{"formula": "trigonal Mg2Ga2Se2O3", "sg": "P-3m1", "xc": "ML-GW (G₀W₀@r2SCAN)", "predicted smallest direct gap [eV]": 3.4}
{"formula": "ScPSe4", "sg": "Pnna", "xc": "ML-DFT-HSE06", "predicted smallest direct gap [eV]": 1.9}
{"formula": "rhombohedral CdAlPSe", "sg": "R3m", "xc": "ML-GW (G₀W₀@r2SCAN)", "predicted smallest direct gap [eV]": 2.9}
{"formula": "Ba2CdHfTe5", "sg": "Cmc21", "xc": "ML-DFT-HSE06", "predicted smallest direct gap [eV]": 0.9}
{"formula": "tetragonal Mn5Si3O12", "sg": "I41/acd", "xc": "ML-DFT-HSE06", "predicted smallest direct gap [eV]": 2.3}
{"formula": "Sr3Gd2O6", "sg": "P-3m1", "xc": "ML-r2SCAN+rVV10", "predicted smallest direct gap [eV]": 3.6}
{"formula": "monoclinic Ca3Cr11In2F35", "sg": "C2", "xc": "ML-r2SCAN+U", "predicted smallest direct gap [eV]": 1.2}
{"formula": "monoclinic Ba2CoN2", "sg": "C2/m", "xc": "ML-DFT-r2SCAN", "predicted smallest direct gap [eV]": 0.4}
{"formula": "tetragonal Al2GeTe4", "sg": "I4", "xc": "ML-r2SCAN+rVV10", "predicted smallest direct gap [eV]": 1.6}
{"formula": "orthorhombic Ba3La2S7", "sg": "Amm2", "xc": "ML-r2SCAN+rVV10", "predicted smallest direct gap [eV]": 1.8}
{"formula": "tetragonal Sr(BCl4)2", "sg": "I-42d", "xc": "ML-DFT-HSE06", "predicted smallest direct gap [eV]": 7.0}
{"formula": "orthorhombic Cu2SiS3", "sg": "Fdd2", "xc": "ML-DFT-HSE06", "predicted smallest direct gap [eV]": 2.4}
{"formula": "tetragonal BaGdMn2O5", "sg": "P4/nmm", "xc": "ML-DFT-HSE06", "predicted smallest direct gap [eV]": 1.5}
{"formula": "C6H11NO3", "sg": "P21", "xc": "ML-DFT-HSE06", "predicted smallest direct gap [eV]": 6.7}
{"formula": "orthorhombic TlAuMo2O8", "sg": "Pmmn", "xc": "ML-DFT-HSE06", "predicted smallest direct gap [eV]": 3.4}
{"formula": "SrTeO2", "sg": "P21/c", "xc": "ML-r2SCANh", "predicted smallest direct gap [eV]": 2.8}